Estimated by a model fitted to DFT

TiW(100) [bcc (100)] deposited on VN(100) by ML-predicted r²SCAN+rVV10 -> ideal work of separation (W_sep) 3.46 J m⁻²
Cu(110) deposited on NiSb(10-10) by ML-predicted r²SCAN+rVV10 -> ideal work of separation (W_sep) 1.92 J m⁻²
PaAs2(001) deposited on Al(100) by ML-predicted r²SCAN+rVV10 -> ideal work of separation (W_sep) 1.35 J m⁻²
V3B2(201) deposited on VFeSb(110) by ML-predicted r²SCAN+rVV10 (remark: this method failed a lab check: work of separation) -> ideal work of separation (W_sep) 4.49 J m⁻²
TiB2(10-12) deposited on Nb(110) by ML-predicted r²SCAN+rVV10 -> ideal work of separation (W_sep) 5.07 J m⁻²
YSe(100) deposited on Co2Al9(001) by ML-predicted r²SCAN+rVV10 -> ideal work of separation (W_sep) 1.76 J m⁻²
monoclinic MoO2(10-1) deposited on Cs(110) by ML-predicted r²SCAN+rVV10 -> ideal work of separation (W_sep) 1.43 J m⁻²
R-3m As(0001) on Pnma GeSe(100) by ML-predicted r²SCAN+rVV10 (remark: this method failed a lab check: work of separation) -> ideal work of separation (W_sep) 0.35 J m⁻²
Fd-3m Ge(111) on I4/mmm Sr4P2O(001) by ML-predicted r²SCAN+rVV10 -> ideal work of separation (W_sep) 1.05 J m⁻²
RuO2(110) deposited on LaMg2(100) by ML-predicted r²SCAN+rVV10 -> ideal work of separation (W_sep) 3.92 J m⁻²
KNiF3(100) deposited on SrBi2Ta2O9(100) by ML-predicted r²SCAN+rVV10 -> ideal work of separation (W_sep) 1.15 J m⁻²
LuNiSb(110) deposited on NaF(100) by ML-predicted r²SCAN+rVV10 -> ideal work of separation (W_sep) 0.66 J m⁻²